| formula | symmetry | case | method | remark | result |
|---|---|---|---|---|---|
| Bi2Se3 monolayer/Ga (010) | - | - | ML-r²SCAN+rVV10 with HSE06 band edges | this method failed a lab check | electron Schottky barrier -0.79 eV |
| Zn3P2O8 | P312, trigonal | - | ML-r2SCAN | - | clamped-ion dielectric permittivity ε(∞) 2.79 |
| LaSrSi4N7 | P63mc, hexagonal | - | ML-r2SCAN | - | hole mass 2.03 m_e |
| RhGe/β-Ga2O3 (-201) | - | - | ML-r²SCAN with HSE06 band edges | this method failed a lab check | electron Schottky barrier 0.59 eV |
| non-crystalline B-Pb-Zr-O (cation ratio B:Pb:Zr = 55:40:5) | - | - | ML-r²SCAN+rVV10 | a learned potential made the glass | Young's modulus of elasticity 37.8 GPa |
| Zn0.5Cd0.5Se/GaAs0.8125P0.1875 interface, (001) orientation, at the in-plane lattice constant of InAs0.625P0.375 | - | - | ML-HSE06+SOC | this method failed a lab check | electron barrier from Zn0.5Cd0.5Se into GaAs0.8125P0.1875 -0.05 eV |
| AgZnAlF6 | P-31c | - | ML-r2SCAN | - | incompressibility 61 GPa |
| CuBeSi3As5 | P-1 | - | ML-r2SCAN | - | static dielectric constant κ 13.3 |
| amorphous Ta50Bi38Ge12 oxide | - | - | ML-r2SCAN | a learned potential made the glass | static relative permittivity 21.6 |
| Zn2PdCa2 | C2/c, monoclinic | - | ML-r2SCAN | - | incompressibility 50.0 GPa |
| (10-14)-oriented Pt2NbTi surface | R-3m, rhombohedral | - | ML-r2SCAN | - | work function Φ 4.32 eV |
| GeSe2O6 | P21/c, monoclinic | substitutional N impurity at the O site (N_O) | ML-HSE06 | further charges may be stable | (-1/0) level relative to the valence band maximum 2.53 eV |
| non-crystalline germanium-arsenic-tellurium-selenium (17 at.% Ge, 34 at.% As, 15 at.% Te and 34 at.% Se) | - | - | ML-r²SCAN+D3 | a learned potential made the glass | predicted band gap (tail states excluded) 1.36 eV |
| amorphous SiO2/HfO2 stack with an oxide layer whose cations are 75% boron and 25% europium | - | - | ML-r2SCAN | a learned potential made the glass; this method failed a lab check; the HfO2 is largely crystalline | Vt shift -0.270 V |
| CuZn2Se3O15 | P21/c, monoclinic | - | ML-r2SCAN | - | incompressibility 30.2 GPa |
| Lu2Ir5B4 | Fmmm | - | ML-PBEsol | - | incompressibility 240 GPa |